Learned estimates of DFT results (not calculations).

Calculations on the Pt2Ge/CdTe (001) interface with ML-r2SCAN with HSE06 band edges (remark: this method failed a lab check) yield a barrier height Φ_Bn of 0.45 eV.
Calculations on the YSn3/6H-SiC (0001) interface with ML-r2SCAN with HSE06 band edges (remark: this method failed a lab check) yield a barrier height Φ_Bn of 1.10 eV.